Approximate values from a learned model for possibly hypothetical materials:

Calculations on a H interstitial (H_i) in Cd7NiO8 (P3m1, #156) with ML-r²SCAN with HSE06 band edges (remark: further charges may be stable) yield a transition level above valence band (+1/0) of 1.07 eV.